Properties predicted by machine learning (not first-principles results)

With ML-r2SCAN, we obtain for Ir2SrB(11-22) in P6_222 a work function φ of 3.30 eV.
With ML-r2SCAN, we obtain for CoNb2P(100) in P2_1/m a work function φ of 4.37 eV.
Calculations on CuY2Sb3(001) in P-4m2 with ML-r2SCAN yield a work function φ of 4.84 eV.
Calculations on the (001) surface of Pd5Te4 in P4/mmm with ML-r2SCAN yield a work function φ of 4.79 eV.
With ML-PBEsol, we obtain for Sr5Si5Ni2Pd3(110) in P422 a work function φ of 2.75 eV.
Calculations on the (10-12) surface of GdNiSn in P63/mmc with ML-r2SCAN yield a work function φ of 3.64 eV.
With ML-r2SCAN, we obtain for Al3SnSc2(11-20) in P6_3/mmc a work function φ of 4.10 eV.
With ML-r2SCAN, we obtain for Sc5C(0001) in R-3m a work function φ of 3.77 eV.